## Ge0.28125Si0.71875/Al0.5In0.5P heterojunction on In0.125Al0.875As(110)
ML-HSE06 with spin–orbit coupling results
remark: this method failed a lab check
electron barrier from the first layer into the second: 0.48 eV

## Al0.4375Ga0.5625As0.9375Sb0.0625/Al0.6875In0.3125As heterojunction on In0.125Al0.875As(001)
ML-HSE06 with spin–orbit coupling results
remark: this method failed a lab check
electron barrier from the first layer into the second: 0.01 eV

## GaAs/Al0.0625Ga0.9375As0.75Sb0.25 heterojunction on GaAs(001)
ML-HSE06 with spin–orbit coupling results
remark: this method failed a lab check
electron barrier from the first layer into the second: 0.08 eV

## InP0.125As0.875/In0.1875Al0.3125Ga0.5As heterojunction on In0.47Al0.53As(110)
ML-HSE06 with spin–orbit coupling results
remark: this method failed a lab check
electron barrier from the first layer into the second: 0.36 eV

## AlAs0.8125P0.1875/In0.875Al0.125P on InP(001)
ML-HSE06 with spin–orbit coupling results
remark: this method failed a lab check
electron barrier from the first layer into the second: -0.06 eV

## Ga0.4375In0.5625Sb/Zn0.1875Cd0.5Mg0.3125Te heterojunction on Zn0.375Cd0.625Te(001)
ML-HSE06 with spin–orbit coupling results
remark: this method failed a lab check
electron barrier from the first layer into the second: 0.69 eV

## InP/In0.75Ga0.25As0.875P0.125 on InAs(001)
ML-HSE06 with spin–orbit coupling results
remark: this method failed a lab check
electron barrier from the first layer into the second: -0.40 eV

## GaSb0.4375As0.5625/Ga0.375In0.625P heterojunction on In0.375Al0.625As(001)
ML-HSE06 with spin–orbit coupling results
remark: this method failed a lab check
electron barrier from the first layer into the second: -0.03 eV

## Ga0.4375In0.5625As/Al0.3125Ga0.6875As0.375Sb0.625 heterojunction on InP(001)
ML-HSE06 with spin–orbit coupling results
remark: this method failed a lab check
electron barrier from the first layer into the second: 0.86 eV

## In0.625Al0.0625Ga0.3125As/In0.4375Al0.5625As0.625P0.375 heterojunction on InP(001)
ML-HSE06 with spin–orbit coupling results
remark: this method failed a lab check
electron barrier from the first layer into the second: 0.77 eV

## MgSe/AlSb0.4375As0.5625 heterojunction on InP(001)
ML-HSE06 with spin–orbit coupling results
remark: this method failed a lab check
electron barrier from the first layer into the second: 0.06 eV

## Al0.375Ga0.625As0.4375P0.5625/Si0.03125Ge0.96875 on GaAs(001)
ML-HSE06 with spin–orbit coupling results
remark: this method failed a lab check
electron barrier from the first layer into the second: -0.07 eV